Approximate values from a learned model

1. CuMoTeO6 (space group P21212), (001) face: ML-r²SCAN+rVV10 E_vac − E_VBM 7.7 eV
2. BaEu6H2Si3B6O26 (space group P6mm), (10-13) face: ML-r²SCAN+D4 E_vac − E_VBM 5.8 eV
3. CdGeP2 (space group Pna21), (100) face: ML-r2SCAN E_vac − E_VBM 5.4 eV
4. PNH2F2 (space group P21/c), (001) face: ML-r²SCAN+rVV10 E_vac − E_VBM 6.4 eV
5. Ca2Zr5N8 (space group C2/m), (20-1) face: ML-r2SCAN E_vac − E_VBM 4.2 eV
6. Ba4Al5SiAsO12 (space group I-4), (100) surface: ML-r2SCAN E_vac − E_VBM 3.1 eV
7. PbHfSe4 (space group I41/amd), (100) face: ML-r2SCAN E_vac − E_VBM 5.4 eV
8. Cs2BaBe2F8 (space group R-3m), (10-10) face: ML-r2SCAN E_vac − E_VBM 7.5 eV
9. NiGeBi2S3O3 (space group R-3), (10-14) face: ML-r²SCAN+U E_vac − E_VBM 5.6 eV
10. Zn3Al2Se6 (space group C2), (10-2) surface: ML-r²SCAN+rVV10 E_vac − E_VBM 6.1 eV
11. Ni2Mn3O8 (space group Pmn21), (010) face: ML-r²SCAN+U E_vac − E_VBM 6.6 eV
12. CuMg2GaS4 (space group I-4), (101) face: ML-r2SCAN E_vac − E_VBM 5.3 eV